Machine-learning estimates for possibly hypothetical materials (not calculations).

crystal; space group; case; theory; result
K2Ca2NiH6; Pnma; (110) surface, from the bulk band edges; ML-HSE06; EA 0.5 eV
ordered Ba1.5Sr1.5ScAlSb4; P-1; -; ML-r2SCAN; density ρ 4.8 g/cm³
Co2PtTi2; Cmcm; -; ML-r2SCAN; plasma frequency along the direction where it is lowest 1.8 eV
BaFe10O17; C2/c; -; ML-r²SCAN+U; predicted lowest direct bandgap 0.7 eV
Fe5GaV4; P4/mmm; -; ML-r2SCAN; smallest eigenvalue of the unscreened plasma frequency tensor 2.0 eV
F-43m AlAs(110) grown on Pm-3m KTaO3(100); -; -; ML-r²SCAN+rVV10; potential step due to the interface dipole 3.2 eV
Ir4Mg7Y3; P-3m1; -; ML-r2SCAN; crystal binding energy relative to isolated atoms 4.3 eV atom⁻¹
Fm-3m Ag(110) on C2/m CuNbO3(110); -; -; ML-r²SCAN+rVV10; potential step due to the interface dipole -0.7 eV
CuInGa2; Cmcm; -; ML-r2SCAN; smallest eigenvalue of the unscreened plasma frequency tensor 7.5 eV
Al4Ca3CoO10; Pca2_1; -; ML-r²SCAN+U shifted to the HSE06 gap; predicted E_onset − Eg 0.81 eV
Ac2Cs3LaS6; C2/m; -; ML-HSE06; sub-bandgap reflectance 0.12
Ni2Pt3O8; C2/m; -; ML-r²SCAN+U; saturation magnetisation μ_0M_s 0.00 T